Compound, Space group, Method, Effective mass of electrons [mₑ]
Mg₃Ag₂I₆, "R-3, #148", ML-r²SCAN+rVV10, 0.36
Ba₆N₃Br₂Cl, "P-3m1, #164", ML-r²SCAN+rVV10, 0.61
C₁₀H₁₂AgN₅O₃, "C2/c, #15", ML-r²SCAN+rVV10, 5.3
Tb₅Ru₂O₁₂, "C2/m, #12", ML-r2SCAN, 10.7
Ga₂SiO₅, "Pm, #6", ML-r2SCAN, 0.39
Sr₂AcNbO₆, "Fm-3m, #225", ML-r2SCAN, 0.88
HfS₂Br₂, "C2/m, #12", ML-r²SCAN+rVV10, 1.93
Li₂Ca₃Ge₂, "R3m, #160", ML-r2SCAN, 0.45
LiY₂AgTe₄, "P2₁, #4", ML-r²SCAN+rVV10, 0.61
SrEuH₂Cl₂, "P4mm, #99", ML-r²SCAN+rVV10, 0.62
Gd21Hf2Bi2Cl50, P1, ML-r2SCAN, 14.9
H₁₉C₅N₂₅Cl₂O₄, "P-1, #2", ML-r²SCAN+rVV10, 14.7
Sr₂HfSnN₄, "C2/m, #12", "ML-HSE06 with spin-orbit coupling where it matters, over all directions", 0.42
C₂₀H₂₈Br₆O₆S₂, "P-1, #2", ML-r²SCAN+rVV10, 6.2
K2SeOCl4, P-4, ML-r2SCAN, 1.88
RaGd₂F₈, "C2/m, #12", ML-r2SCAN, 30
ZnMnF4, C2/c, ML-r²SCAN+U, 0.50
Ba2V2Se7, P-1, ML-r2SCAN, 4.7
Ge3SeS2O, Pc, ML-r²SCAN+rVV10, 0.63
Ba₂TmCl₇, "P2₁/c, #14", ML-r²SCAN+rVV10, 3.9
NiGeF₆, "R-3, #148", ML-r²SCAN+U, 10.1
C₂Li₁₀Ti₂Ge₄N₂O₁₂, "P-1, #2", ML-r²SCAN+rVV10, 4.9
Ag3(PF6)Br2, C2/m, ML-r2SCAN, 0.46
CsHgRhCl₆, "P312, #149", ML-r²SCAN+rVV10, 6.0
Cs₂ZrI₂Br₄, "C2/m, #12", ML-r²SCAN+rVV10, 2.20
C₁₃H₁₀IN₃O₇, "P-1, #2", ML-r²SCAN+rVV10, 7.8
C6H16BrN, P21, ML-r²SCAN+rVV10, 1.14
NH₄CH₂NS₂, "Cc, #9", ML-r²SCAN+rVV10, 1.66
Ca₆Pb₂NCl, "Fm-3m, #225", ML-r²SCAN+rVV10, 0.124
Sc2GaBi3Se3S6, P21, ML-r²SCAN+rVV10, 0.60
Cs₂LiI₃, "Pnma, #62", ML-r²SCAN+rVV10, 0.38
IrSiPo, "P2₁/c, #14", ML-r2SCAN, 0.50